Estimated by a model fitted to DFT

ML-predicted r2SCAN+rVV10 run on I4/mmm Pt2Si(112) on Pm-3m ScPt(110) finished: work of separation W_sep = 3.3 J/m2